{"formula": "Sn", "sg": "I41/amd", "case": "dilute Ag solute", "xc": "ML-r2SCAN meta-GGA", "heat of solution from its element [eV]": 0.42}
{"formula": "Bi", "sg": "R-3m", "case": "dilute W solute", "xc": "ML-r2SCAN+rVV10", "heat of solution from its element [eV]": 3.96}